# Output of a DFT surrogate for possibly hypothetical materials

AlGaN$_{2}$ (0001) with a Ni$_{3}$Sn$_{4}$ overlayer was studied in ML-r²SCAN with HSE06 band edges (remark: this method failed a lab check), where its n-type barrier height equals 1.71 eV.

amorphous silicon aluminum tantalum oxide (Si$_{0.49}$Al$_{0.25}$Ta$_{0.26}$O$_{2.005}$) was studied in ML-DFT-HSE06 (remark: a learned potential made the glass), where its predicted energy gap including band tails equals 4.94 eV.

Within ML-DFT-r2SCAN, Ba3In4Ir2Rh3 (R-3m) is found to have a formation energy per atom of -0.43 eV per atom.

tetragonal Sc$_{5}$Ni$_{4}$ (P4$_{1}$2$_{1}$2) was studied in ML-DFT-PBEsol, where its modulus of rigidity equals 27.1 GPa.

CaWO4 (I41/a) was studied in ML-DFT-HSE06, where its predicted band-gap energy equals 5.76 eV.

A neutral vacant Fe site in hexagonal SFe$_{3}$B$_{4}$ (P6$_{3}$/m) (Fe-rich) was studied in ML-DFT-r2SCAN, where its formation enthalpy equals 1.58 eV.

trigonal Ta$_{4}$V$_{6}$InOs$_{2}$Pd$_{3}$ (P3) was studied in ML-DFT-r2SCAN, where its predicted band-gap energy equals 0.00 eV.

Within ML-r²SCAN+rVV10 with HSE06 band edges, P63/mmc ScTe(10-10) on Pnna GeAsSe(001) (remark: this method failed a lab check) is found to have an n-type barrier height of 0.64 eV.

Within ML-HSE06+SOC, Si0.65625Ge0.21875Sn0.125/Si0.96875Ge0.03125 on Si0.5Ge0.5(001) (remark: this method failed a lab check) is found to have a VBM of Si$_{0.65625}$Ge$_{0.21875}$Sn$_{0.125}$ relative to Si$_{0.96875}$Ge$_{0.03125}$ of 0.40 eV.

monolayer phosphorene on 1T-TaS2 was studied in ML-r²SCAN+rVV10, where its W$_{ad}$ (unrelaxed) equals 0.31 J/m².

Within ML-DFT-r2SCAN, Ni14CuSi (Amm2) is found to have a formation energy per atom of -0.05 eV per atom.

Within ML-r²SCAN with hybrid band edges, amorphous Ho0.7Zr0.3O1N0.43 on GaN (remark: a learned potential made the glass; this method failed a lab check; 4f levels left out) is found to have a CBM of Ho$_{0.7}$Zr$_{0.3}$O$_{1}$N$_{0.43}$ relative to GaN of 0.99 eV.

the NiB (111)/hexagonal BN (0001) interface was studied in ML-r²SCAN+rVV10 with HSE06 band edges (remark: this method failed a lab check), where its n-type barrier height equals 3.41 eV.

Within ML-DFT-r2SCAN, Ni2VSbO6 (R3) is found to have a modulus of rigidity of 83 GPa.

tetragonal K$_{2}$ZnS$_{2}$ (P4$_{2}$/mcm) was studied in ML-r²SCAN+rVV10, where its predicted band-gap energy equals 2.91 eV.

Within ML-DFT-r2SCAN, Cd$_{2}$SeTe (001) with a HfNi$_{2}$Si$_{2}$ overlayer is found to have an interface energy per unit area of 0.91 J/m².

Within ML-DFT-r2SCAN, orthorhombic Zr$_{3}$Zn$_{4}$ (Immm) (remark: without LO-TO splitting) is found to have a highest-frequency Γ mode without LO–TO splitting of 230 cm⁻¹.

The (11-1) surface of La2O2(O2) (C2/m) was studied in ML-RPBE, where its CO adsorption energy using the revised PBE functional of Hammer, Hansen and Nørskov equals -0.45 eV.

Within ML-DFT-HSE06, orthorhombic VInMoIrO$_{6}$ (P2$_{1}$2$_{1}$2) is found to have an optical dielectric constant of 7.18.

Within ML-DFT-r2SCAN, InAlAs$_{2}$ (001) with an IrSn overlayer is found to have an interface energy per unit area of 0.81 J/m².

The (551) surface of HfNb3N3 (Fm-3m) was studied in ML-DFT-r2SCAN, where its γ$_{surf}$ equals 2.30 J/m².

CrTi on amorphous HfO2 was studied in ML-DFT-r2SCAN (remark: a learned potential made the glass; this method failed a lab check), where its effective gate work function φ$_{m}$,eff equals 3.60 eV.

Within ML-DFT-r2SCAN, amorphous Si90Zr10 oxynitride with 16% N (remark: a learned potential made the glass) is found to have a static dielectric constant of 5.32.

Within ML-r²SCAN with hybrid band edges, the interface between Zr$_{0.7}$Sm$_{0.3}$O$_{1.85}$ and single-layer WS$_{2}$ (remark: a learned potential made the glass; this method failed a lab check; 4f levels left out) is found to have a CBM of Zr$_{0.7}$Sm$_{0.3}$O$_{1.85}$ relative to WS$_{2}$ of 2.14 eV.

amorphous Se-Ge-Ga (13 at.% Ge and 8 at.% Ga, balance Se) was studied in ML-r²SCAN with HSE06's shift (remark: a learned potential made the glass; this method failed a lab check), where its predicted band gap energy by the Tauc method equals 1.55 eV.

A Co-for-Zn substitution in tetragonal ordered ZnSe$_{0.5}$S$_{0.5}$ (P$\bar{4}$m2) was studied in ML-r²SCAN with HSE06 band edges (remark: further charges may be stable), where its (0/-) thermodynamic transition level above the valence band edge equals 2.47 eV.

amorphous Y-In-Sn-O (cation ratio Y:In:Sn = 83:12:5) was studied in ML-r²SCAN+rVV10 (remark: a learned potential made the glass), where its elastic modulus equals 113 GPa.

Within ML-r²SCAN+U, rhombohedral Ni$_{3}$SiO$_{6}$ (R3) is found to have a predicted band-gap energy of 0.74 eV.

magnesium in ruthenium at 600 K was studied in ML-DFT-r2SCAN, where its free energy change per solute atom on segregation from the bulk to grain boundaries equals -0.58 eV.

Within ML-r²SCAN+rVV10, amorphous B53Si24Al23 oxynitride with 47% N (remark: a learned potential made the glass) is found to have a mass density of 2.41 g cm⁻³.

Within ML-r²SCAN+rVV10, rhombohedral C$_{8}$H$_{2}$Ca$_{2}$O$_{6}$ (R$\bar{3}$) is found to have a m$_{h}$ of 10.1 mₑ.

An isolated Al impurity in hexagonal Re (P6$_{3}$/mmc) was studied in ML-DFT-r2SCAN, where its impurity solution energy relative to its pure element equals -0.18 eV.